| Formula | Symmetry | System | Functional | Remark | Result |
|---|---|---|---|---|---|
| AcLiOS | P21 | - | ML-r²SCAN+rVV10 | - | electron band mass 0.67 m₀ |
| Ba2PdCu | P63/mmc | - | ML-r²SCAN+rVV10 | - | estimated bandgap 0.00 eV |
| Ba2AlTaS6 | R-3m | - | ML-r²SCAN+rVV10 | - | estimated bandgap 0.41 eV |
| MoN on GaP(110) | - | - | ML-r²SCAN | - | areal energy density of the interface -1.97 J/m2 |
| Zr2CuNi3Sn4 | R3m | - | ML-r²SCAN, quasi-harmonic to first order | - | r2SCAN-calculated average linear thermal expansivity at T = 300 K 11.7 10⁻⁶/K |
| LaTm3Te6(111) surface | C2/m | - | ML-r²SCAN | - | surface energy 0.39 J/m2 |
| P63/mmc Re(10-10) on P63mc InN(10-10) | - | - | ML-r²SCAN+rVV10 with HSE06 band edges | this method failed a lab check | Schottky barrier Φn -0.74 eV |
| MgZn3O4(110) surface | Pmc21 | - | ML-r²SCAN+rVV10 | - | valence band maximum below the vacuum level 6.06 eV |
| ZrRhAs | P-62c | Rh–As antisite pair, charge: 0 | ML-r²SCAN | - | energy required to interchange two atoms on nearby lattice sites 2.80 eV |
| Rb2KUBr6 | C2/m | - | ML-r²SCAN+U+rVV10 | - | electron band mass 0.74 m₀ |
| Ni2RhIr2(110) surface | C2/m | - | ML-r²SCAN+rVV10 | - | electron work function 4.93 eV |
| Mn2Ni9Bi(001) surface | P4/mmm | - | ML-r²SCAN | - | electron work function 4.18 eV |
| HfSi(210) [Pnma]/RuAl(110) [Pm-3m] junction, lattice match 3 | - | - | ML-r²SCAN+rVV10 | this method failed a lab check | ideal work of separation 3.98 J/m2 |
| amorphous La5Te48S47 | - | - | ML-r²SCAN with HSE06's shift | a learned potential made the glass; this method failed a lab check | estimated band gap energy by the Tauc method 0.76 eV |
| In2AlSb3 | Imm2 | - | ML-r²SCAN+rVV10 | - | isotope-pure κph at T = 300 K, averaged over directions (BTE, r2SCAN) 12.5 W/mK |
| LiAlSi(110) [F-43m]/MoO3(100) [Pnma] heterojunction | - | - | ML-r²SCAN+rVV10 with HSE06 band edges | - | valence-band offset (LiAlSi minus MoO3) 2.93 eV |
| LaMnF7 | P21/c | - | ML-HSE | - | ε∞ 2.49 |
| Rh2Pt7 | C2/m | (110) surface | ML-r²SCAN+rVV10 | - | surface energy 2.53 J/m2 |
| La3AlSn3 | C2/m | - | ML-HSE | - | estimated bandgap 0.00 eV |
| La2Ti4O11(201) surface | C2/c | - | ML-r²SCAN+rVV10 | - | valence band maximum below the vacuum level 6.92 eV |
| GaTaTe3 | P21/m | Ga–Ta antisite pair, charge: 0 | ML-r²SCAN+rVV10 | - | energy required to interchange two atoms on nearby lattice sites 1.83 eV |
| BaZrSe2S | Amm2 | - | ML-r²SCAN | - | formation energy per atom -2.00 eV atom⁻¹ |
| CaZn2P2(0001) [P-3m1]/HfO2(111) [Fm-3m] heterojunction | - | - | ML-r²SCAN+rVV10 with HSE06 band edges | - | valence-band offset (CaZn2P2 minus HfO2) 3.79 eV |
| Ta | Im-3m | dilute Zn dopant | ML-r²SCAN | - | heat of solution with respect to the pure elemental solute 0.28 eV |
| Ni3Au11 | P1 | - | ML-r²SCAN | - | intrinsic resistivity at 300 K 12.6 uOhm cm |
| P42/mnm V8N(100) on F-43m InAs(100), fit 2 | - | - | ML-r²SCAN+rVV10 | this method failed a lab check | ideal work of separation 3.41 J/m2 |
| Fe3Sn on AlN(0001) | - | - | ML-r²SCAN with HSE06 band edges | this method failed a lab check | Schottky barrier Φn 2.47 eV |
| Ca2YBaO6 | P21/m | - | ML-r²SCAN+U | - | formation energy per atom -2.83 eV atom⁻¹ |
| Li2CN2 | I4/mmm | Mo-on-Li substitution (MoLi), in the growth that favours it most | ML-r²SCAN with HSE06 band edges | further charges may be stable | formation energy ΔEf with the Fermi level at the center of the bandgap 5.39 eV |
| KAgTa2Ge4O14 | Pc | - | ML-HSE | - | estimated bandgap 4.74 eV |
| MgSn2O5 | Cmcm | H interstitial defect (H_i) | ML-r²SCAN with HSE06 band edges | further charges may be stable | ε(0/+) − Ev 3.56 eV |
| Sn(101) [I41/amd]/UO3(110) [Pm-3m] stack, lattice match 2 | - | - | ML-r²SCAN+rVV10 with HSE06 band edges | this method failed a lab check | Schottky barrier Φn 0.43 eV |